ML-DFT-r2SCAN gives triclinic Ba5NpTa2ClO12 (012) in P-1 an ionisation energy of 3.0 eV. ML-r2SCAN+rVV10 gives Yb3Si5(10-10) on BaHfN2(001), coincidence cell 2 (remark: this method failed a lab check) a W_sep of 1.2 J/m^2. ML-DFT-r2SCAN predicts that Zr5Co3Si2C in Cmcm has an orientation-averaged linear expansion coefficient α(300 K) of 8 ppm/K. ML-DFT-r2SCAN gives amorphous SiO2/HfO2 with a mixed-oxide dipole layer (50% Ce, 50% La) (remark: a learned potential made the glass; this method failed a lab check; the HfO2 is largely crystalline) a Vth change of -0.54 V. ML-DFT-r2SCAN predicts that orthorhombic ErFeGe3 (511) in Cmmm has a work function of 4.2 eV. ML-DFT-r2SCAN gives orthorhombic Na3SbS3 in P212121 a clamped-ion permittivity ε_∞ computed with the r2SCAN functional of 4.5. ML-DFT-HSE06 predicts that HfAl8Zn4Si3N16 in Pmc21 has a high-frequency dielectric constant of 4.5. ML-DFT-r2SCAN predicts that monoclinic Ca7LaTi36Pt12 in C2/c has a plasma frequency of 1.6 eV.